Surrogate-model predictions

* R-3m Bi2Te3(0001)/Pbcn AlTaO4(001) interface: ML-r2SCAN+rVV10 work of separation W_sep 0.27 J/m²
* P4_2/mnm CrO2(101)/Fm-3m Be2C(111) interface: ML-r2SCAN+rVV10 (remark: this method failed a lab check: work of separation) work of separation W_sep 2.53 J/m²